Surrogate-model predictions for known or invented materials

When a-Si₁₉.₈Al₁₈.₃O₅₁.₃N₁₀.₅ is calculated with ML-r2SCAN meta-GGA (remark: a learned potential made the glass), the energy of formation is -2.64 eV per atom.